Estimated by a model fitted to DFT

compound, symmetry, system, functional, remark, result
theta-Al2O3, C2/m, S on O's site next to a vacancy of Al, ML-HSE06, shallow levels aren't counted, transition level for 0/-1 relative to the VBM 2.45 eV
baddeleyite-type HfO2, -, Be at a Hf site paired with Si in place of one Hf atom, surrogate HSE06, -, reaction energy gain for Be_Hf(-2) + Si_Hf(-2) → Be_Hf–Si_Hf(-4) -0.08 eV
3C-SiC, -, Al on the Si site paired with substitutional N on the C sublattice, ML-estimated HSE06, -, complex binding energy with E_F at the conduction band's bottom 0.95 eV